# Predictions of a model fitted to DFT for materials that may not exist (not calculations)

[ML-r2SCAN+rVV10] VTe2/1L-PtS2: unrelaxed work of separation W_sep = 0.29 J/m2
[ML-r2SCAN+rVV10] 1T-TaS2/1L-WSe2: unrelaxed work of separation W_sep = 0.33 J/m2
[ML-r2SCAN+rVV10] Mo(110)/1L-MoSSe (Se side down): unrelaxed work of separation W_sep = 1.60 J/m2
[ML-r2SCAN+rVV10] Au(100)/1L-MoSSe (Se side down): unrelaxed work of separation W_sep = 0.73 J/m2
[ML-r2SCAN+rVV10] Ta2Se/1L-GeS: unrelaxed work of separation W_sep = 0.33 J/m2
[ML-r2SCAN+rVV10] HfSiS/1L-PtS2: unrelaxed work of separation W_sep = 0.28 J/m2
[ML-r2SCAN+rVV10] NbN(100)/1L-BiOI: unrelaxed work of separation W_sep = 0.69 J/m2
[ML-r2SCAN+rVV10] ZrC(100)/1L-Bi2Te3: unrelaxed work of separation W_sep = 0.51 J/m2